{"compound": "Nb11Pd9Te4(10-1) surface", "space_group": "C2/m", "method": "ML-DFT-r2SCAN", "work function [eV]": 4.23}